Estimates, from a fitted model

# ML-estimated energy gap [electron volts]; ML-estimated thermal conductivity [W/(m K)]; ML-estimated shear modulus [GPa]
thallium titanium selenide (Tl$_4$TiSe$_4$) is 1.36, 0.299, 8.4
CuInSe$_{0.48}$S$_{1.52}$ is 1.37, 3.61, 24.9
strontium thallium sulfide (SrTl$_4$S$_3$) is 1.60, 0.79, 13.0
SrK$_2$N$_4$O$_{12}$ is 4.44, 1.15, 9.9
Cl$_2$WO$_3$ is 2.89, 2.34, 10.5
calcium iron niobium oxide (Ca$_{0.75}$Fe$_{0.25}$Nb$_2$O$_4$) (space group No. 57) is 1.00, 4.23, 91
GeBi$_{25}$O$_{39}$ is 3.16, 1.16, 29.7
La$_2$HgSe$_{0.4}$S$_{3.6}$ is 2.29, 0.88, 25.3
Ga3Te2.4Se0.6 is 1.54, 4.79, 16.9
lithium copper tin sulfide (Li$_2$Cu$_2$SnS$_4$) is 1.79, 2.29, 23.9
MoS$_{0.5}$Se$_{1.5}$ is 1.65, 24.7, 36.1
K4Zn2Sb2Se7 is 2.01, 0.74, 10.4
Na2VI3O11 is 2.58, 1.01, 18.0
Tb$_5$O$_{10}$S$_2$Cl$_3$ is 4.81, 2.12, 36.2
ErLi$_3$S$_3$ is 3.48, 2.62, 33.1
Na2AsNO2 is 4.08, 2.58, 25.1